Surrogate-model predictions

Formula; Method; Work of separation per unit area [J/m²]
cubic GaAs(100)/cubic BaTe(100) junction; surrogate r2SCAN+rVV10; 0.54